Estimated by a model fitted to DFT

Q: What does estimated r²SCAN+rVV10 give for the cubic LaMg₃ (111)/cubic PdCu₃ (111) interface?
A: The work of separation is 3 J/m².

Q: What does estimated r²SCAN+rVV10 give for the cubic MgAg (100)/orthorhombic LaRh (111) interface?
A: The work of separation is 1.8 J/m².

Q: What does estimated r²SCAN+rVV10 give for P63/mmc ZrNi3(0001) on P63/mmc Ru(10-11)?
A: The work of separation is 4.7 J/m².

Q: What does estimated r²SCAN+rVV10 give for the hexagonal NbN (10-10)/tetragonal MgF₂ (101) interface (remark: this method failed a lab check: work of separation)?
A: The work of separation is 0.9 J/m².

Task: estimate the estimated r²SCAN+rVV10 result for the trigonal MgI₂ (0001)/orthorhombic SrCaSi (001) interface.
Answer: work of separation 0.3 J/m²

Q: What does estimated r²SCAN+rVV10 give for the hexagonal Ho (0001)/tetragonal LaOF (101) interface (remark: this method failed a lab check: work of separation)?
A: The work of separation is 1.2 J/m².

Q: What does estimated r²SCAN+rVV10 give for Cmcm ZrGe2(010) on I41/amd Sn(100)?
A: The work of separation is 1.8 J/m².

Q: What does estimated r²SCAN+rVV10 give for the trigonal Ta₂C (10-10)/orthorhombic Cu₃Al (001) interface?
A: The work of separation is 4.3 J/m².